formula & space group & case & theory & result \\
\hline
TaAl3 & Fm-3m & (311) facet & ML-RPBE & DFT-RPBE OH adsorption energy -1.17 eV \\
Au2VSb & I4/mmm & (001) facet & ML-r2SCAN & r²SCAN adsorption energy of H 0.10 eV \\
Sr3SnN & Pm-3m & (111) facet & an ML model of the study of adsorption in HSE06+D4 (starting from r2SCAN's structures) & HSE06+D4 adsorption energy of hydrogen -1.20 eV \\
Ni3Cu & Imm2 & (103) facet & an ML model of the study of adsorption in HSE06 (starting from r2SCAN's structures) & energy of hydrogen adsorption with the Heyd–Scuseria–Ernzerhof (HSE06) functional -0.68 eV \\
PdTe & R-3m & (01-15) facet & ML-RPBE & RPBE ΔE_ads(*S) 0.38 eV \\
URhAl & Pnma & (013) surface & ML-r2SCAN & r²SCAN adsorption energy of O -2.67 eV \\
Mg5Ir3 & Cmmm & (110) facet & ML-r2SCAN & r2SCAN-calculated adsorption energy E_ads for CH3 0.22 eV \\
Mn5Al2Si3 & P4mm & (001) surface & ML-r2SCAN & r2SCAN-calculated adsorption energy E_ads for CO -1.60 eV \\
V6FeGa & Pm-3 & (221) facet & ML-RPBE & RPBE ΔE_ads(*H) -0.88 eV \\
AlTa14Si14N35 & P-6 & (12-30) surface & an ML model of the study of adsorption in HSE06 (starting from r2SCAN's structures) & energy of chlorine adsorption with the Heyd–Scuseria–Ernzerhof (HSE06) functional -2.11 eV \\
Rh4Cu & I4/m & (120) facet & an ML model of the study of adsorption in HSE06+D4 (starting from r2SCAN+rVV10's structures) & HSE06+D4 adsorption energy of sulfur -2.59 eV \\
full-Heusler ScCo2Ge & - & (331) facet & ML-RPBE & RPBE ΔE_ads(*H) -0.78 eV \\
WNd3Si4 & Amm2 & (001) surface & ML-RPBE & RPBE ΔE_ads(*N) -0.98 eV \\
Pt8Cu2Sb & C2/m & (20-1) facet & ML-RPBE & RPBE ΔE_ads(*N) 0.78 eV \\
Rb2Cu2HfSe4 & P42/mcm & (001) surface & an ML model of the study of adsorption in HSE06 (starting from r2SCAN+rVV10's structures) & energy of sulfur adsorption with the Heyd–Scuseria–Ernzerhof (HSE06) functional 0.61 eV \\
Er2Pd6Ga & Fm-3m & (111) facet & ML-RPBE & RPBE ΔE_ads(*C) 3.61 eV \\